# Properties predicted by machine learning for real and hypothetical materials (not simulated directly)

## Cu2MgIn2S5 [C222]
ML-r2SCAN+rVV10 results
isotropic average of the lattice thermal conductivity tensor at 300 K without isotopic disorder (phonon Boltzmann equation, r2SCAN meta-GGA): 6.2 W m⁻¹ K⁻¹

## TeSO4 [P63/m]
ML-DFT (r2SCAN) results
isotropic average of the lattice thermal conductivity tensor at 300 K without isotopic disorder (phonon Boltzmann equation, r2SCAN meta-GGA): 1.83 W m⁻¹ K⁻¹

## BaTm₂Te₄ [Pnma], temperature: 300
ML-DFT (r2SCAN) results
isotropic average of the lattice thermal conductivity tensor at 300 K without isotopic disorder (phonon Boltzmann equation, r2SCAN meta-GGA): 1.70 W m⁻¹ K⁻¹

## BaS2 [I4/mcm]
ML-DFT (r2SCAN) results
isotropic average of the lattice thermal conductivity tensor at 300 K without isotopic disorder (phonon Boltzmann equation, r2SCAN meta-GGA): 3.11 W m⁻¹ K⁻¹

## In₆Ga₂SeS₇ [Pm], temperature: 300
ML-r2SCAN+rVV10 results
isotropic average of the lattice thermal conductivity tensor at 300 K without isotopic disorder (phonon Boltzmann equation, r2SCAN meta-GGA): 3.8 W m⁻¹ K⁻¹

## Ag₅ZnSbO₆ [P-31c], at 300 K
ML-DFT (r2SCAN) results
κ_L (isotopically pure): 1.71 W m⁻¹ K⁻¹

## C₉H₁₀N₄O₂ [P-1]
ML-DFT (r2SCAN) results
isotropic average of the lattice thermal conductivity tensor at 300 K without isotopic disorder (phonon Boltzmann equation, r2SCAN meta-GGA): 1.64 W m⁻¹ K⁻¹

## SnSbBS4 [P21]
ML-r2SCAN+rVV10 results
isotropic average of the lattice thermal conductivity tensor at 300 K without isotopic disorder (phonon Boltzmann equation, r2SCAN meta-GGA): 0.86 W m⁻¹ K⁻¹

## Li3HS [Pm-3m], temperature: 300
ML-DFT (r2SCAN) results
isotropic average of the lattice thermal conductivity tensor at 300 K without isotopic disorder (phonon Boltzmann equation, r2SCAN meta-GGA): 4.0 W m⁻¹ K⁻¹

## ordered Sc₀.₂₅Al₀.₇₅N [P6₃mc], temperature: 300
ML-DFT (r2SCAN) results
isotropic average of the lattice thermal conductivity tensor at 300 K without isotopic disorder (phonon Boltzmann equation, r2SCAN meta-GGA): 81 W m⁻¹ K⁻¹

## Mg2Mn4Tl2NiO14 [R3], at 300 K
ML-DFT (r2SCAN) results
κ_L (isotopically pure): 8.1 W m⁻¹ K⁻¹

## BiMgMn₃O₈ [I2₁3], at 300 K
ML-r2SCAN+U results
κ_L (isotopically pure): 4.7 W m⁻¹ K⁻¹